Estimates for ideal, clean interfaces

{"formula": "TmTl(111)/V2GaC(0001) stack", "xc": "estimated r2SCAN+rVV10", "work of separation [J/m²]": 3}
{"formula": "Ni2Si(001)/CaPtF6(11-20) stack", "xc": "estimated r2SCAN+rVV10", "remark": "this method failed a lab check: work of separation", "work of separation [J/m²]": 1.6}